# Values estimated by a neural network for real and hypothetical materials (not first-principles results)

F on Se's site in CsAsSe2 in Pbca was studied in ML-HSE (remark: further charges may be stable), where its (-1/0) charge transition level above the VBM equals 1.2 eV.
The point defect As_Se in monoclinic ordered SiSe1.5S0.5 in Cm was studied in ML-HSE (remark: further charges may be stable), where its (-1/0) charge transition level above the VBM equals 1.8 eV.
The point defect Si_As in tetragonal ordered In0.5Ga0.5As in P-4m2 was studied in ML-r2SCAN+rVV10 with HSE06 band edges (remark: further charges may be stable), where its (-1/0) charge transition level above the VBM equals 0.0 eV.
The point defect Sn_Hf in hexagonal Hf2N2S in P63/mmc was studied in ML-HSE (remark: further charges may be stable), where its (-1/0) charge transition level above the VBM equals 1.8 eV.
Within ML-DD-RSH-CAM, the point defect V_O in orthorhombic Zn8B12O25 in Amm2 (remark: further charges may be stable) is found to have a (-1/0) charge transition level above the VBM of 6.4 eV.
Within ML-r2SCAN with HSE06 band edges, the point defect N_O in rhombohedral RhAgO2 in R-3m (remark: further charges may be stable) is found to have a (-1/0) charge transition level above the VBM of 1.2 eV.
The point defect V_Cu in orthorhombic WCu2O4 in Fddd was studied in ML-r2SCAN with HSE06 band edges (remark: further charges may be stable), where its (-1/0) charge transition level above the VBM equals 0.6 eV.
Within ML-r2SCAN with HSE06 band edges, the point defect F_i in orthorhombic SnMgO2F2 in Pmmm (remark: further charges may be stable) is found to have a (-1/0) charge transition level above the VBM of 1.7 eV.
The point defect Hf_Sm in rhombohedral samarium oxyfluoride was studied in ML-r2SCAN with HSE06 band edges (remark: further charges may be stable; 4f levels left out), where its (-1/0) charge transition level above the VBM equals 5.6 eV.
Within ML-DD-RSH-CAM, the point defect Li_Ca in ilmenite-type calcium tin oxide (remark: further charges may be stable) is found to have a (-1/0) charge transition level above the VBM of 2.3 eV.
Within ML-r2SCAN with HSE06 band edges, the point defect V_P in orthorhombic zinc metaphosphate (ZnP2O6) in Pbcn (remark: further charges may be stable) is found to have a (-1/0) charge transition level above the VBM of 2.6 eV.
The point defect Li_Mg in orthorhombic Zn2MgS3 in Imm2 was studied in ML-DD-RSH-CAM (remark: further charges may be stable), where its (-1/0) charge transition level above the VBM equals 0.9 eV.